| Crystal | Symmetry | Functional | Mean sound speed [km/s] |
|---|---|---|---|
| RhV₂O₅ | Pnnm | ML-r2SCAN+U | 4.4 |
| Hf4ON | P2/m | ML-DFT (r2SCAN) | 3.2 |
| RaNd₂Ru₅O₁₃ | C2/m | ML-DFT (r2SCAN) | 3.3 |
| La₂RhAu₃Al₄ | P4̄m2 | ML-DFT (r2SCAN) | 2.2 |
| Cs₄LaTlIn₃F₁₇ | R3̄m | ML-DFT (r2SCAN) | 2.1 |
| NiSnSe | P2₁3 | ML-r2SCAN+rVV10 | 3.0 |
| PaPdCoGa | F4̄3m | ML-DFT (r2SCAN) | 2.0 |
| SrGd₄Zn₂PdO₁₀ | P1 | ML-DFT (r2SCAN) | 3.0 |
| La₂SbAl₃ | P6₃/mmc | ML-DFT (r2SCAN) | 3.1 |
| Cu₂Au₂Zn₇ | C2/m | ML-DFT (r2SCAN) | 2.2 |
| La8Sn5Se | I-4 | ML-DFT (r2SCAN) | 2.3 |
| InIrSi | P4/nmm | ML-DFT (r2SCAN) | 2.1 |
| Ba₃Ag₃SiP₂ | P6̄2m | ML-DFT (r2SCAN) | 2.2 |
| V3MnRu4 | C2 | ML-DFT (r2SCAN) | 3.7 |
| V₄InAlC₂ | P6̄m2 | ML-DFT (r2SCAN) | 5.0 |
| Ca₂YHfSb₄ | P2/m | ML-r2SCAN+rVV10 | 2.4 |
| Sr₄PdZn | C2/c | ML-DFT (r2SCAN) | 1.7 |
| Pt₆In₇Ga₁₆ | Fm3̄m | ML-DFT (r2SCAN) | 2.1 |
| Zr₂NiSb | P2₁/m | ML-DFT (r2SCAN) | 3.2 |
| CaBeC₂Se | Cmc2₁ | ML-DFT (r2SCAN) | 4.4 |
| Ta₄Ni₃ | P1̄ | ML-DFT (r2SCAN) | 2.6 |
| Sc₃Ir₇Ge₄ | C2/m | ML-DFT (r2SCAN) | 2.9 |
| HfSiSe₄ | Cmc2₁ | ML-r2SCAN+rVV10 | 2.2 |
| V₂AlCr₃ | P4/mmm | ML-DFT (r2SCAN) | 4.0 |